Estimates only: a machine-learned model predicted what each named method would give, and no value below is a calculation or measurement. Some random noise has been added.

We report the ML-estimated HSE06 complex binding energy (neutral defects, positive means attraction) for the Cl_{S}–Li_{i} pair in zinc-blende ZnS as about 0.36 eV.
Method: ML-estimated r2SCAN; property: impurity-modified work of separation; structure: a film of Ru (0001) on LaAlO3 (10-10) with Mn at a coverage of 0.17 ML at the interface (remark: not checked against measurements); value: 1.6 J m⁻².
Evaluating the work of separation for Au (111) deposited over 3.3 atoms of O per square nanometre on TiO2-terminated SrTiO3 (001) (remark: not checked against measurements) with ML-estimated r2SCAN gives 0.5 J m⁻².
With ML-estimated HSE06, the association energy for neutral defects (isolated defects minus complex) for the Sn_Al–Al_i complex in AlAs is 0.2 eV.
The ML-estimated HSE06 functional places the total vacancy-dopant binding energy for a vacancy whose nearest neighbours include one Zn and two Bi in diamond-cubic Ge (Fd-3m) (remark: all defects neutral) at 4.6 eV.
The short answer is that the ML-estimated r2SCAN relaxed work of separation for the interface between Pd (001) and RuO2 (110) containing a sheet density of 4.1e14 B atoms per cm² (remark: not checked against measurements) is about 1.42 J m⁻².
What does ML-estimated HSE06 give for the association energy (energy cost of separating the pair) for neutral defects of a vacancy of O next to a vacancy of O in ceria (CeO2) (Fm-3m)? 0.0 eV.
The ML-estimated HSE06 functional places the E_bind (isolated defects minus complex) for neutral defects for an In–Ru defect pair (In_Al–Ru_i) in θ-Al2O3 at 0.8 eV.
As for substitutional N placed at the PdSi (MnP type)-on-Ge (111) interface (remark: an idealized interface), the bulk-to-interface transfer energy (dopant energy at the best interface site minus that in the semiconductor) with ML-estimated r2SCAN comes out at -1.93 eV.
Checked the ML-estimated r2SCAN energy of segregation (dopant at the optimal interface site minus dopant in the semiconductor) for an extra S atom between lattice sites at the interface of Cd on Si (100) (remark: an idealized interface) and got about -2.9 eV.
The capture energy (drop in energy on adding one neutral interstitial to the neutral cluster) for an interstitial Zr atom added to a vacancy whose nearest neighbours include two Te in diamond-cubic Ge (Fd-3m), according to ML-estimated HSE06, is 2.0 eV.
Property: interface segregation energy (lowest-energy interface site minus semiconductor bulk site); system: Pb (fcc) on Si (111) with interstitial Pt at the interface (remark: an idealized interface); ML-estimated r2SCAN value: -1.7 eV.
Density functional theory with ML-estimated HSE06 puts the binding energy (positive if they attract) (between neutral defects) for a vacancy of Sr next to Mo on Ti's site in tetragonal SrTiO3 (I4/mcm) at about 1.12 eV.
For a system consisting of an O–S defect pair (O(Si)–Sᵢ) in zinc-blende SiGe (ordered mixed crystal), the ML-estimated HSE06 pairing energy (positive if bound) for neutral pair from neutral constituents is about 2.6 eV.
